{"formula": "Cs3 O4 P1", "sg": "Pnma, No. 62", "xc": "ML-r2SCAN", "electron effective mass [mₑ]": 0.47}
{"formula": "Be3 Ge4 O26 Ta6", "sg": "Cm, No. 8", "xc": "ML-r2SCAN", "electron effective mass [mₑ]": 1.58}
{"formula": "Cs2 N4 O11", "sg": "P63, No. 173", "xc": "ML-r2SCAN", "electron effective mass [mₑ]": 14.0}
{"formula": "Ca1 O6 P1 Sb1", "sg": "P-31c, No. 163", "xc": "ML-r2SCAN", "electron effective mass [mₑ]": 0.57}
{"formula": "Cl2 Ra1", "sg": "Pca21, No. 29", "xc": "ML-r²SCAN+rVV10", "electron effective mass [mₑ]": 0.44}
{"formula": "Li3Pr3W2O12 garnet", "xc": "ML-r2SCAN", "electron effective mass [mₑ]": 1.88}
{"formula": "Cs2 O8 P2 Zr1", "sg": "P-3, No. 147", "xc": "ML-r2SCAN", "electron effective mass [mₑ]": 2.52}
{"formula": "H1 O5 P1 Ti1", "sg": "P21/c, No. 14", "xc": "ML-r2SCAN", "electron effective mass [mₑ]": 5.4}
{"formula": "As2 Li6 O13 V2", "sg": "C2/c, No. 15", "xc": "ML-r2SCAN", "electron effective mass [mₑ]": 13.0}
{"formula": "SrCuScTe3", "sg": "P21/m", "xc": "ML-r²SCAN+rVV10", "electron effective mass [mₑ]": 0.47}
{"formula": "Al1 B4 Fe1 O12 Sc2", "sg": "R-3, No. 148", "xc": "ML-r²SCAN+U", "electron effective mass [mₑ]": 29}
{"formula": "Ag1 Cs1 F6 Hf1", "sg": "P-3, No. 147", "xc": "ML-r2SCAN", "electron effective mass [mₑ]": 0.67}